Hf4Re2C [Fd-3m] by ML-r²SCAN, quasi-harmonic to first order => mean linear thermal expansion at 300 K by r2SCAN 6 10⁻⁶/K